Surrogate-model predictions

Compound  Symmetry  System  Functional  Remark  Result
monoclinic HfO2  P21/c  B on Hf's site next to C on Hf's site  ML-predicted hybrid DFT (HSE06)  shallow levels aren't counted  (+3/+2) triple donor level above the valence band 0.49 eV
Si  -  P_Si–Ag_Si pair  ML-hybrid DFT (HSE06)  shallow levels aren't counted  (0/-1) acceptor level above the valence band 0.85 eV
4H-SiC  -  Sb_C–As_Si pair  ML-estimated hybrid DFT (HSE06)  shallow levels aren't counted  (+2/0) transition level above the valence band 2.76 eV
InP  -  Naᵢ–V_In pair  surrogate hybrid DFT (HSE06)  shallow levels aren't counted  (+1/0) donor level above the valence band 0.19 eV
α-quartz SiO₂  P3₂21  C_Si–Be_Si pair  ML-predicted hybrid DFT (HSE06)  shallow levels aren't counted  (-1/-2) double acceptor level above the valence band 3.59 eV
zinc-blende BN  -  Si_B–C_N pair  ML-predicted hybrid DFT (HSE06)  shallow levels aren't counted  (+1/0) donor level above the valence band 0.26 eV
rhombohedral AlLaO₃  -  C_La–As_Al pair  ML-predicted hybrid DFT (HSE06)  shallow levels aren't counted  (+3/+1) transition level above the valence band 2.99 eV
AlN  -  Y_Al–P_N pair  ML-hybrid DFT (HSE06)  shallow levels aren't counted  (+5/+4) transition level above the valence band 0.01 eV